# Predictions of a model fitted to DFT for known or invented materials (not first-principles results)

| crystal | space group | functional | rms Fermi velocity [×10⁵ m/s] |
|---|---|---|---|
| Fe₃Cu₄Os₂Ru₆ | Ibam | ML-DFT (r2SCAN) | 2.74 |
| MnCoNiSn | P4/nmm | ML-DFT (r2SCAN) | 7.54 |
| Y₃IrAu₂Zn₃ | P6̄2m | ML-DFT (r2SCAN) | 4.06 |
| PdCa₆ | Cmcm | ML-DFT (r2SCAN) | 3.86 |
| Mn₃RhAu₄ | I4/mmm | ML-DFT (r2SCAN) | 5.49 |
| GdFeSi₂ | Cmcm | ML-DFT (r2SCAN) | 3.64 |
| Ca2La2AlSiPd2 | P-1 | ML-DFT (r2SCAN) | 2.89 |
| VRhSe₄ | C2/m | ML-r2SCAN+rVV10 | 2.61 |
| AgP₆Sc | P4/mmm | ML-DFT (r2SCAN) | 4.69 |
| Y₂Fe₂CoIr | C2/m | ML-DFT (r2SCAN) | 3.15 |
| SrYSn2 | Cmcm | ML-DFT (r2SCAN) | 3.96 |
| Al2Ga3Co10Cu3Pt2C5 | P-6m2 | ML-DFT (r2SCAN) | 2.47 |
| Nb₄Cu₃Ge₂Te₅S₁₀ | C2/m | ML-DFT (r2SCAN) | 2.85 |
| MgAg₆Ga | P4/mmm | ML-DFT (r2SCAN) | 11.4 |
| La8Ga2Ni4Ir9 | Fmmm | ML-DFT (r2SCAN) | 2.47 |
| Sr₂₄Y₁₆In₃₅Sb₅ | P1̄ | ML-DFT (r2SCAN) | 2.60 |
| Sr₃Zn₂In₃ | C2/m | ML-DFT (r2SCAN) | 5.93 |
| Ca₅Hf₃Sc₃Al₁₇In | Immm | ML-DFT (r2SCAN) | 3.85 |
| ErSiAs | P4/nmm | ML-DFT (r2SCAN) | 9.5 |
| Sr2Ca2Sb2F | I4/mmm | ML-r2SCAN+rVV10 | 2.96 |
| Nb5W11 | Pm | ML-DFT (r2SCAN) | 8.3 |
| Mn₂ZnC | R3m | ML-DFT (r2SCAN) | 3.48 |
| AlVW | Imma | ML-DFT (r2SCAN) | 3.30 |
| MnCu₂Mg₂ | Pmmn | ML-DFT (r2SCAN) | 6.44 |